Surrogate-model predictions

I4/mmm Bi2O2Se(103)/Pnma CsPbBr3(010) stack
functional: ML-estimated r2SCAN+rVV10
work of separation: 0.5 J/m²

interface between Sr(001) and CuAl2-structured Ni2B(112)
functional: ML-estimated r2SCAN+rVV10
remark: this method has passed no lab check, and failed one on pairs that react
work of separation: 2.4 J/m²

Fd-3m NdMg2(100) on Pm-3m PbTiO3(100)
functional: ML-estimated r2SCAN+rVV10
remark: this method failed a lab check: work of separation
work of separation: 2.3 J/m²

P-3c1 Mg4Ta2O9(0001)/P6_3mc BeO(10-10) stack
functional: ML-estimated r2SCAN+rVV10
work of separation: 1.5 J/m²

P-62m TaN(11-20)/R-3m KDyS2(10-14) stack
functional: ML-estimated r2SCAN+rVV10
remark: this method failed a lab check: work of separation
work of separation: 0.7 J/m²

Fd-3m YIr2(100)/P6_3/mmc Ru(10-10) stack
functional: ML-estimated r2SCAN+rVV10
work of separation: 4.4 J/m²

I4/mmm NbGa3(001)/F-43m CdSe(100) stack
functional: ML-estimated r2SCAN+rVV10
remark: this method failed a lab check: work of separation
work of separation: 1.6 J/m²

Fm-3m NaF(100)/Pnma SrIn2O4(001) stack
functional: ML-estimated r2SCAN+rVV10
work of separation: 0.8 J/m²

P6_3/mmc Ru(0001)/F-43m InSb(110) stack
functional: ML-estimated r2SCAN+rVV10
remark: this method failed a lab check: work of separation
work of separation: 2.1 J/m²

P4/nmm Ta2Se(001)/I4/mmm Ba4As2O(001) stack
functional: ML-estimated r2SCAN+rVV10
remark: this method failed a lab check: work of separation
work of separation: 0.5 J/m²

Pnma PtGe(001)/I-42d AgAlTe2(101) stack
functional: ML-estimated r2SCAN+rVV10
remark: this method failed a lab check: work of separation
work of separation: 1 J/m²

P4/nmm PaAs2(001)/P4_2/mnm MgSb2O6(001) stack
functional: ML-estimated r2SCAN+rVV10
remark: this method failed a lab check: work of separation
work of separation: 3.1 J/m²

Pnma ZrPtGe(101)/P2_1 AsS2(100) stack
functional: ML-estimated r2SCAN+rVV10
remark: this method failed a lab check: work of separation
work of separation: 2 J/m²

P4/mmm FePt(001) on P63/mmc Tm(10-11)
functional: ML-estimated r2SCAN+rVV10
work of separation: 4.2 J/m²

Im-3m Nb(110)/I4/mcm Pt3Ge(211) stack
functional: ML-estimated r2SCAN+rVV10
work of separation: 4.7 J/m²

Pm-3m YAg(110)/Cmcm ScSi(010) stack
functional: ML-estimated r2SCAN+rVV10
work of separation: 1.9 J/m²

Fdd2 Au2O3(110)/Fm-3m CeO2(110) stack
functional: ML-estimated r2SCAN+rVV10
work of separation: 2.1 J/m²

P-6m2 NbN(10-10)/C2/m As2Te3(100) stack
functional: ML-estimated r2SCAN+rVV10
remark: this method failed a lab check: work of separation
work of separation: 0.3 J/m²

R-3c LaCuO3(01-12)/I4/mmm Ca4Bi2O(001) stack
functional: ML-estimated r2SCAN+rVV10
remark: this method failed a lab check: work of separation
work of separation: 2.6 J/m²

I4_1/amd Mo2N(100)/P-3m1 Ti2O(01-11) stack
functional: ML-estimated r2SCAN+rVV10
work of separation: 3.7 J/m²

interface between Cu(111) and wurtzite-structured BeO(10−10)
functional: ML-estimated r2SCAN+rVV10
remark: this method failed a lab check: a work of adhesion's change between two substrates
work of separation: 0.7 J/m²

Fm-3m TiN(100)/P6/mmm FeSn(10-10) stack
functional: ML-estimated r2SCAN+rVV10
work of separation: 1.2 J/m²

P-62m TaN(11-20)/P4/mmm FePt(101) stack
functional: ML-estimated r2SCAN+rVV10
work of separation: 1.8 J/m²

Pnma YScO3(100) on I-42d ZnGeAs2(110)
functional: ML-estimated r2SCAN+rVV10
work of separation: 1.2 J/m²

Fm-3m ThN(100)/P-1 Nb2Se9(001) stack
functional: ML-estimated r2SCAN+rVV10
remark: this method failed a lab check: work of separation
work of separation: 2 J/m²

R-3m AgScO2(0001) on I41/a SrWO4(101)
functional: ML-estimated r2SCAN+rVV10
work of separation: 1.1 J/m²

interface between Ba(110) and Fe2P-structured Pd2Si(11−21)
functional: ML-estimated r2SCAN+rVV10
remark: this method has passed no lab check, and failed one on pairs that react
work of separation: 2.1 J/m²

P6/mmm LaZn5(0001)/Pm-3m PdCu3(111) stack
functional: ML-estimated r2SCAN+rVV10
work of separation: 3.3 J/m²

Fm-3m CdF2(111)/P6_3mc ZnS(0001)B stack
functional: ML-estimated r2SCAN+rVV10
work of separation: 1.1 J/m²

Cmmm Ta5B6(010)/Pnma ZrPtGe(001) stack
functional: ML-estimated r2SCAN+rVV10
work of separation: 3.9 J/m²

R-3m Bi(0001)/P3_121 BeF2(10-10) stack
functional: ML-estimated r2SCAN+rVV10
remark: this method failed a lab check: work of separation
work of separation: 0.3 J/m²

Im-3m W(111)/I4/mmm Pt2Si(100) stack
functional: ML-estimated r2SCAN+rVV10
work of separation: 4.3 J/m²